# Learned estimates of DFT results for possibly hypothetical materials

amorphous Si–La–Al–O–N (26.8 at.% Si, 6.7 at.% La, 3.7 at.% Al, 50.3 at.% O and 12.6 at.% N) was studied in ML-DFT (r2SCAN) (remark: a learned potential made the glass), where its estimated band gap (tail states included) equals 3.5 eV. MoSi₂ (001) covered by YMg (100) was studied in ML-r2SCAN+rVV10 (remark: this method failed a lab check), where its work of separation equals 3.6 J m-2.